# Output of a DFT surrogate for known or invented materials (not calculations)

We ran ML-r2SCAN with HSE06's shift on amorphous Y$_{18.8}$Hf$_{12}$B$_{6.8}$O$_{62.4}$ (remark: a learned potential made the glass; this method failed a lab check) and found that its predicted Tauc band gap is 5.64 eV. We ran ML-r2SCAN with HSE06's shift on amorphous W$_{10.8}$Ti$_{6.9}$B$_{6.6}$Nb$_{5.7}$O$_{70.1}$ (remark: a learned potential made the glass; this method failed a lab check) and found that its predicted Tauc band gap is 4.11 eV. We ran ML-r2SCAN with HSE06's shift on amorphous Pb-doped SiO$_2$ (8 cation % Pb) (remark: a learned potential made the glass; this method failed a lab check) and found that its predicted Tauc band gap is 5.75 eV. When amorphous Si72Hf22Zr6 oxynitride with 20% N is calculated with ML-r2SCAN with HSE06's shift (remark: a learned potential made the glass; this method failed a lab check), the predicted Tauc band gap is 4.65 eV. When amorphous Ta66Al21Ba13 oxide is calculated with ML-r2SCAN with HSE06's shift (remark: a learned potential made the glass; this method failed a lab check), the predicted Tauc band gap is 4.84 eV. When amorphous germanium-arsenic-selenium (40 at.% Ge, 12 at.% As and 48 at.% Se) is calculated with ML-r2SCAN with HSE06's shift (remark: a learned potential made the glass; this method failed a lab check), the predicted Tauc band gap is 1.01 eV. We ran ML-r2SCAN with HSE06's shift on amorphous arsenic-selenium-sulfur (11 at.% As, 68 at.% Se and 21 at.% S) (remark: a learned potential made the glass; this method failed a lab check) and found that its predicted Tauc band gap is 1.61 eV. We ran ML-r2SCAN with HSE06's shift on amorphous In$_{13.2}$Ta$_{10.8}$Ti$_{9.8}$O$_{66.3}$ (remark: a learned potential made the glass; this method failed a lab check) and found that its predicted Tauc band gap is 4.16 eV.